Surrogate-model predictions

formula	method	remark	result
KNiF3(100)/NdS2(010) interface	ML-r2SCAN+rVV10	-	ideal work of separation (W_sep) 1.02 J/m²
Fm-3m NbC(100) on Pm-3m HfIr3(100)	ML-r2SCAN+rVV10	-	ideal work of separation (W_sep) 3.81 J/m²
AgTaF6(001)/Bi12GeO20(100) interface	ML-r2SCAN+rVV10	-	ideal work of separation (W_sep) 0.72 J/m²
hexagonal NbN(10-10)/Ga2Te5(101) interface	ML-r2SCAN+rVV10	this method failed a lab check: work of separation	ideal work of separation (W_sep) 0.35 J/m²
Ir(100)/CuCl(110) interface	ML-r2SCAN+rVV10	this method failed a lab check: work of separation	ideal work of separation (W_sep) 2.03 J/m²
Zr5Si3(0001)/AlAs(111)A interface	ML-r2SCAN+rVV10	this method failed a lab check: work of separation	ideal work of separation (W_sep) 2.6 J/m²
Fe(110)/InSe(0001) (P63/mmc) interface	ML-r2SCAN+rVV10	this method failed a lab check: work of separation	ideal work of separation (W_sep) 1.08 J/m²
LaGa2(0001)/Gd2BiO2(001) interface	ML-r2SCAN+rVV10	-	ideal work of separation (W_sep) 2.46 J/m²
TiH2(112)/Cr2AlC(10-10) interface	ML-r2SCAN+rVV10	-	ideal work of separation (W_sep) 1.75 J/m²
YSe(100)/hexagonal MoS2(0001) interface	ML-r2SCAN+rVV10	this method failed a lab check: work of separation	ideal work of separation (W_sep) 0.9 J/m²
CoSn(10-10)/YP(100) interface	ML-r2SCAN+rVV10	-	ideal work of separation (W_sep) 1.93 J/m²
Ag(110)/AgLaOS(102) interface	ML-r2SCAN+rVV10	this method failed a lab check: work of separation	ideal work of separation (W_sep) 1.22 J/m²
Pt2Ge3(100)/Sr2Nb5O9(001) interface	ML-r2SCAN+rVV10	-	ideal work of separation (W_sep) 1.46 J/m²
LaRh(010)/RbHoSe2(11-20) interface	ML-r2SCAN+rVV10	this method failed a lab check: work of separation	ideal work of separation (W_sep) 1.01 J/m²
Ti5Si3(10-10)/ZrTe(10-11) interface	ML-r2SCAN+rVV10	-	ideal work of separation (W_sep) 2.89 J/m²
Pb(111) on a MgAl2O4(001) (spinel type) substrate	ML-r2SCAN+rVV10	this method failed a lab check: a work of adhesion's change between two substrates	separation work 0.41 J/m²